Machine-learning estimates, not calculations

BaBr₂(100) covered by Ni₃Ge(100) by ML-predicted r2SCAN+rVV10 (remark: this method failed a lab check: work of separation) => separation work 1.04 J m-2
Zn(0001)/La₂SiO₅(100) by ML-predicted r2SCAN+rVV10 (remark: this method failed a lab check: a work of adhesion's change between two substrates) => ideal work of separation (W_sep) 0.77 J m-2
P-4m2 AlInAs2(100) [zincblende (110)] on P3221 SiO2(10-11) by ML-predicted r2SCAN+rVV10 => separation work 1.52 J m-2
R-3m Bi(01-12) on R-3m PdCoO2(0001) by ML-predicted r2SCAN+rVV10 => separation work 3.18 J m-2